Estimates, from a fitted model

In hexagonal CdIrGa (P-62m) the ML-estimated cell parameter a is 4.801 Å at room temperature.
The ML-estimated volume per atom of Zr6PtBr14 is on the order of 29 Å³.